ML estimates for known or invented materials

Calculations on Ag(NH₃)Br (No. 11) with ML-r2SCAN+rVV10 yield a ΔEf of -0.37 eV/atom.
Calculations on H solute in Ag at 550 K with ML-r2SCAN yield a free energy of grain boundary segregation of 0.00 eV.
Calculations on Zn and Pt on each other's sites in Zn₈GePt₇O₂₄ (No. 148) (charge: 0) with ML-r2SCAN yield a formation energy of a close antisite pair of 1.31 eV.
Calculations on Si₁₅Ge₂C₉N₈ (No. 147) with ML-r2SCAN yield a ΔEf of -0.64 eV/atom.
With ML-r2SCAN, we obtain for glassy Y₂O₃-doped SiO₂ (7.5 mol% Y₂O₃) (remark: a learned potential made the glass) a formation energy per atom (ΔEf) of -3.02 eV/atom.
Calculations on the Ge₀.₂₅Si₀.₇₅/Ge₀.₄₀₆₂₅Si₀.₅₉₃₇₅ heterojunction grown on Si₀.₇₅Ge₀.₂₅(001) with ML-HSE06+SOC (remark: this method failed a lab check) yield a barrier height for electrons going from Si₀.₇₅Ge₀.₂₅ to Si₀.₅₉₃₇₅Ge₀.₄₀₆₂₅ of 0.10 eV.
Calculations on vacancy-mediated oxygen self-diffusion in AlTaO₄ (No. 12) (ion charge: -2, path: the easiest) with ML-r2SCAN on a learned potential's paths yield a migration barrier of 0.93 eV.
Calculations on HfAl₂Si (No. 119) with ML-r2SCAN yield a plasma frequency ωp of 3.49 eV.
With ML-r2SCAN, we obtain for a V_O× center in Rb₂GeW₃O₁₂ (No. 212) (O-rich limit) a defect formation energy of 4.34 eV.
With an ML model of a dielectric-dependent hybrid+SOC, we obtain for the LaInO₃/NaTaO₃ heterojunction grown on BaTiO₃(001) (remark: this method failed a lab check) a barrier height for electrons going from LaInO₃ to NaTaO₃ of -1.17 eV.
With ML-r2SCAN with HSE06 band edges, we obtain for the Mo₂B/Ga₂AsP(001) interface (remark: this method failed a lab check) a φBn of 1.00 eV.
Calculations on a La₄O₄(O₂)₃(203̄) slab (No. 12) with ML-r2SCAN yield a surface formation energy of 0.50 J/m^2.
With ML-PBEsol, we obtain for Nb₅H₄Se₂ (No. 139) a ΔEf of -0.45 eV/atom.
With ML-r2SCAN+rVV10, we obtain for Tl₂Ag₂USe₄ (No. 12) a hole effective mass of 2.10 m_e.
Calculations on AlSr on amorphous ZrO2 with ML-r2SCAN (remark: a learned potential made the glass) yield an unrelaxed Wad of 2.40 J/m^2.
With ML-r2SCAN+rVV10, we obtain for CrI₂Br (No. 12) an estimated E_gap of 1.08 eV.